Estimates, from a fitted model

# ML-estimated elastic constant C11 [GPa]
CrOs3 (Pm-3m) | 555
Nd0.65Tb0.35 | 59
CdCl8K4NaRb | 34.5
Al9Ce3Zr | 154
V0.38Mn0.62 | 189
Al13Ba16 | 38.9
CaS6 | 40.8
CoO4Pm2 | 223